Q: What does ML-r²SCAN give for GaSeCl in Pnnm?
A: The G is 11.9 GPa.

Q: What does ML-r2SCAN+rVV10 give for melt-quenched amorphous tin gallium zinc oxide (Ga/(Sn+Ga+Zn) = 0.37, Zn/(Sn+Ga+Zn) = 0.17) (remark: a learned potential made the glass)?
A: The Young's modulus is 124 GPa.

Q: What does ML-r2SCAN+rVV10 give for the Cu$_3$Au(111)/single-layer ZrSe$_2$ junction?
A: The work per unit area to rigidly separate the interface is 0.89 J/m^2.

Q: What does ML-DD-RSH-CAM give for the point defect Mg$_{Ga}$ in ordered AgGa$_{0.5}$Al$_{0.5}$S$_2$ in I-4 (remark: further charges may be stable)?
A: The (0/−1) charge transition level above the VBM is 0.44 eV.

Q: What does ML-r2SCAN+rVV10 give for the TaN(110)/single-layer InSe junction?
A: The work per unit area to rigidly separate the interface is 4.00 J/m^2.

Task: estimate the ML-r2SCAN+rVV10 with HSE06 band edges result for TiN(001) deposited on monoclinic tungsten trioxide-structured WO$_3$(−101).
Answer: Schottky barrier height for electrons -0.07 eV

Q: What does ML-r2SCAN+U give for Ti$_9$Fe$_3$Cu$_{12}$Si$_2$O$_{30}$ in P-1?
A: The G is 44.0 GPa.

Q: What does ML-r2SCAN+rVV10 with HSE06 band edges give for the R-3m RbSmO$_2$(0001)/Fd-3m Si(110) heterointerface, coincidence cell 2 (remark: 4f levels left out)?
A: The barrier height for holes going from the film to the substrate is -0.26 eV.

Task: estimate the ML-r2SCAN+rVV10 result for a P6$_3$/mmc Ru(0001)/4H SiC(11-20) junction (remark: this method failed a lab check).
Answer: interface separation energy 3.94 J/m^2

Task: estimate the ML-HSE06 result for Cs$_9$Ta$_6$ClO$_{23}$ in I4/m.
Answer: electronic part of the relative permittivity (ε$_{el}$) 2.66

Q: What does ML-r²SCAN give for KZC in Pnma?
A: The predicted bandgap is 5.29 eV.

Task: estimate the ML-HSE06 + spin-orbit coupling result for Hg0.25Mg0.75S0.75Se0.25/AlAs on Si0.78125Ge0.21875(001) (remark: this method failed a lab check).
Answer: barrier height for electrons going from the first layer to the second layer 0.46 eV